Properties predicted by machine learning for materials that may not exist.

With ML-r2SCAN+rVV10 with HSE06 band edges, we obtain for a film of SrF2(110) [Fm-3m] on Cr2O3(01-12) [R-3c] an Ev(film) - Ev(substrate) of -3.52 eV.

With ML-r2SCAN+D4, we obtain for CeMo2O8 in P-3m1 a bulk elastic modulus of 29.4 GPa.

Calculations on Ba-site La (LaBa) in ordered Ba1.5Sr1.5SbN in P63/mmc (at the chemical potential limit most favorable to the defect) with ML-r2SCAN+rVV10 with HSE06 band edges (remark: further charges may be stable) yield a midgap formation energy of -0.26 eV.

With ML-HSE06, we obtain for Rb2OsO2Br4 in I4/mmm a predicted band-gap energy of 2.93 eV.